Output of a DFT surrogate for known or invented materials.

[ML-DFT-r2SCAN] Cu₂IrSn₈ (C2/m, #12): cohesive energy with SOC = 3.45 eV/atom
[ML-r2SCAN+rVV10] AuIn₅Te₈ (C2, #5): cohesive energy with SOC = 2.82 eV/atom
[ML-DFT-r2SCAN] MnRhPdIn (I-4m2): cohesive energy with SOC = 4.28 eV/atom
[ML-DFT-r2SCAN] Hf₂MgTi (P4mm, #99): cohesive energy with SOC = 4.52 eV/atom
[ML-DFT-r2SCAN] NP₃Se₃Y₈ (R3̄m, #166): cohesive energy with SOC = 5.47 eV/atom
[ML-DFT-r2SCAN] AgAu₂GaLa (I4̄m2, #119): cohesive energy with SOC = 3.91 eV/atom
[ML-r2SCAN+rVV10] SrZn₂Zr (Pnma, #62): cohesive energy with SOC = 2.93 eV/atom
[ML-DFT-r2SCAN] Al₅PaRh (P4/mmm, #123): cohesive energy with SOC = 4.76 eV/atom
[ML-DFT-r2SCAN] Fe2Co4Ir3 (C2/m): cohesive energy with SOC = 5.23 eV/atom
[ML-DFT-r2SCAN] ScCoMgGe (F-43m): cohesive energy with SOC = 3.82 eV/atom
[ML-DFT-r2SCAN] CuIr₂Nb₃ (P4/mmm, #123): cohesive energy with SOC = 6.36 eV/atom
[ML-r2SCAN+rVV10] Ba₂MnP₄S₁₆Ti (I4₁/amd, #141): cohesive energy with SOC = 4.08 eV/atom
[ML-DFT-r2SCAN] AgCu₆Pd (P4/mmm, #123): cohesive energy with SOC = 3.82 eV/atom
[ML-DFT-r2SCAN] Ca3Sn2Au4 (C2/m): cohesive energy with SOC = 3.73 eV/atom
[ML-DFT-r2SCAN] Mg₂Rh₈Sn (C2/m, #12): cohesive energy with SOC = 4.70 eV/atom
[ML-r2SCAN+rVV10] BaHfRaS₅Zn (Cmm2, #35): cohesive energy with SOC = 4.97 eV/atom